Surrogate-model predictions

4H-SiC, pair made of a substitutional iron impurity at the silicon site and a substitutional tin impurity at the silicon site
functional: ML-HSE06 hybrid DFT
binding energy (Fe_{Si}[-1] + Sn_{Si}[0] ⇌ (Fe_{Si}–Sn_{Si})[-1], energy released on pairing): -0.02 eV

wurtzite AlN, pair made of a substitutional beryllium impurity at the aluminum site and a substitutional chlorine impurity at the nitrogen site
functional: estimated HSE06 hybrid DFT
binding energy (Be_{Al}[-1] + Cl_{N}[+2] ⇌ (Be_{Al}–Cl_{N})[+1], energy released on pairing): 2.26 eV

α-GaN, pair made of a substitutional nickel impurity at the gallium site and an interstitial hydrogen atom
functional: ML-estimated HSE06 hybrid DFT
binding energy (Ni_{Ga}[-1] + H_{i}[+1] ⇌ (Ni_{Ga}–H_{i})[0], energy released on pairing): 1.37 eV

Ge-I, pair made of a substitutional nitrogen atom and a substitutional phosphorus atom
functional: surrogate HSE06 hybrid DFT
binding energy (N_{Ge}[-1] + P_{Ge}[+1] ⇌ (N_{Ge}–P_{Ge})[0], energy released on pairing): 1.1 eV

sinoite (Si2N2O), pair made of a substitutional aluminum impurity at the silicon site and an interstitial sodium atom
functional: ML-predicted HSE06 hybrid DFT
binding energy (Fermi energy at mid-gap, energy released on pairing): 1.01 eV

zinc-blende GaP (F-43m, cubic), pair made of a substitutional germanium impurity at the gallium site and a substitutional indium impurity at the gallium site
functional: surrogate HSE06 hybrid DFT
binding energy (neutral pair from neutral constituents, energy released on pairing): 0.02 eV

rutile TiO2 (P4_2/mnm, tetragonal), pair made of a substitutional tellurium impurity at the oxygen site and a substitutional tellurium impurity at the oxygen site
functional: estimated HSE06 hybrid DFT
binding energy (neutral pair from neutral constituents, energy released on pairing): 0.19 eV

wurtzite BeO, pair made of a substitutional chlorine impurity at the oxygen site and a substitutional lithium impurity at the beryllium site
functional: surrogate HSE06 hybrid DFT
binding energy (Cl_{O}[+1] + Li_{Be}[+1] ⇌ (Cl_{O}–Li_{Be})[+2], energy released on pairing): 1.49 eV